README: all listed values are machine-learned estimates of what the stated method would give and should not be cited as calculations or measurements. Some random noise has been added.

Note on Ni on La's site next to interstitial Ti in rhombohedral LaAlO3 (R-3c): association energy (neutral defects, > 0 is attractive) with ML-estimated HSE06 hybrid DFT is about 5.9 eV.
Q: What is the ML-estimated r²SCAN+rVV10 interfacial work of separation (both surfaces relaxed, impurity retained by the one that binds it more strongly) for Ag(111) bonded to LaAlO3(10-14) (rhombohedral perovskite type) with O at 4.9 atoms per nm² in between (remark: this method failed a lab check: a work of adhesion's change between two substrates)? A: 1.51 J/m^2.
As for an extra Nb atom between lattice sites at the interface of TaCr2 (relaxed from COD 1527318) on Si(111) (remark: an idealized interface), the interfacial segregation energy with ML-estimated r2SCAN meta-GGA comes out at -3.04 eV.
In the case of an O-site vacancy complexed with La on the Si site in sinoite (N<sub>2</sub>OSi<sub>2</sub>), the association energy (positive means attraction) for neutral defects from ML-estimated HSE06 hybrid DFT is 4.38 eV.
The predicted pairing energy (neutral defects, energy released on pairing) for the complex formed by an interstitial Pt atom and a Sn atom occupying a Ge lattice site in zinc-blende SiGe (chemically ordered alloy), using ML-estimated HSE06 hybrid DFT, is 0.4 eV.
[ML-estimated r2SCAN meta-GGA] The bulk-to-interface transfer energy (dopant energy at the best interface site minus that in the semiconductor) for the B_Ge substitutional defect at the interface between Mo and Ge(110) (remark: an idealized interface) is -1.5 eV.
Applied to the ZrSi2 (C49)/Si(110) heterointerface hosting Sn occupying one Si site (remark: an idealized interface), ML-estimated r2SCAN meta-GGA gives the segregation energy as about -0.4 eV.
With exchange and correlation described by ML-estimated r2SCAN meta-GGA, the segregation energy (negative when the best interface site is more stable than a site inside the semiconductor) for Mg at a site normally held by Si at an interface site in the V2C/Si(001) stack (remark: an idealized interface) is -3.6 eV.
For a vacancy of Zn next to interstitial Ru in ZnTe (F-43m), the ML-estimated HSE06 hybrid DFT binding energy E_b (positive = bound) for neutral pair from neutral constituents is about 3.5 eV.
For the binding energy (positive if they attract) (between neutral defects) for interstitial Ta next to interstitial Zr in diamond cubic Si (Fd-3m), the ML-estimated HSE06 hybrid DFT value is 1.42 eV.
This section concerns a defect pair of O-site N and O-site Se in C-type yttrium(III) oxide, whose association energy (neutral defects, positive if bound) in ML-estimated HSE06 hybrid DFT is 0.4 eV.
Q: What is the ML-estimated r2SCAN meta-GGA film-substrate work of separation (including relaxation, with the impurity remaining on the surface where it is more stable) for Ni(111) on RuO2(110) (rutile type) with B at an areal density of 2.6 nm^-2 where the two meet (remark: not checked against measurements)? A: about 1.8 J/m^2.
Here the interfacial segregation energy for the Pd_i defect at the interface of Ge(110) with an overlayer of NiSi (remark: an idealized interface) is given by ML-estimated r2SCAN meta-GGA as -1.7 eV.
[ML-estimated r²SCAN+rVV10] The interfacial work of separation (both surfaces relaxed, impurity retained by the one that binds it more strongly) for the Cu(111)/LaGaO3(100) (orthorhombic perovskite type) boundary decorated with an amount of S equivalent to 0.18 ML (remark: this method failed a lab check: a work of adhesion's change between two substrates) is 1.0 J/m^2.
